Machine-learning estimates, not calculations

| crystal | functional | remark | separation work [J/m²] |
|---|---|---|---|
| SmRh (111) [Pm3̄m] on a BaMoO₃ (111) [Pm3̄m] substrate | surrogate r2SCAN+rVV10 | - | 3.25 |
| VTc (110) [Pm3̄m] on a SiO₂ (101̄1) [P3₂21] substrate | surrogate r2SCAN+rVV10 | this method failed a lab check: work of separation | 2.56 |
| CuAu₃ (110) [Pm3̄m] on an YGe₃ (010) [Cmcm] substrate | surrogate r2SCAN+rVV10 | - | 3.02 |
| NiS (022̄1) [R3m] on a BiInO₃ (010) [Pna2₁] substrate | surrogate r2SCAN+rVV10 | this method failed a lab check: work of separation | 0.93 |
| MgAl₂C₂ (0001) [P3̄m1] on a ZnGa₂O₄ (111) [Fd3̄m] substrate | surrogate r2SCAN+rVV10 | - | 2.25 |
| NdS (100) [Fm3̄m] on a SrSe (100) [Fm3̄m] substrate | surrogate r2SCAN+rVV10 | this method failed a lab check: work of separation | 0.48 |
| Pm-3m MgPd(111) on Cmcm Hf3AlN(001) | surrogate r2SCAN+rVV10 | - | 3.2 |
| Fm-3m Cu(110) on Fm-3m CaF2(110) | surrogate r2SCAN+rVV10 | this method failed a lab check: work of separation | 0.61 |
| SmRh (100) [Pm3̄m] on a NaInS₂ (101̄4) [R3̄m] substrate | surrogate r2SCAN+rVV10 | this method failed a lab check: work of separation | 1.99 |
| NbAs (001) [I4₁md] on a SrMg₂Sb₂ (0001) [P3̄m1] substrate | surrogate r2SCAN+rVV10 | this method failed a lab check: work of separation | 2.04 |
| BiGaO₃ (001) [Pcca] on a LaGaO₃ (100) [Pnma] substrate | surrogate r2SCAN+rVV10 | - | 1.6 |
| WB₂ (0001) [P6₃/mmc] on a Zr₃AlN (001) [Cmcm] substrate | surrogate r2SCAN+rVV10 | - | 4.07 |
| YAlO₃ (100) [Pnma] on a GdNbO₄ (010) [C2/c] substrate | surrogate r2SCAN+rVV10 | - | 1.31 |
| I4/mmm MoSi2(001) on Fd-3m LaNi2(100) | surrogate r2SCAN+rVV10 | - | 3.59 |
| Pm-3m ScRh3(110) on F-43m BeTe(100) | surrogate r2SCAN+rVV10 | this method failed a lab check: work of separation | 2.77 |
| ZrO₂ (110) [P2₁/c] on a Rb₂HgO₂ (101) [I4/mmm] substrate | surrogate r2SCAN+rVV10 | - | 1.12 |